Surrogate-model predictions

monoclinic HfO2, F-on-O substitution with substitutional Nb on the Hf site as its nearest neighbour by ML-HSE06 → binding energy, neutral complex from neutral partners 1.45 eV